Estimated by a model fitted to DFT

We ran ML-estimated HSE06 on yttrium on the hafnium site next to a Hf_i interstitial in monoclinic HfO2 (P21/c) and found that its pair binding energy for a Fermi level at the host's own trapped hole's level is 0.86 eV.